Compound  Space group  Method  E_form [eV/atom]
MnCoSc  P6̄2m  ML-r2SCAN meta-GGA  -0.18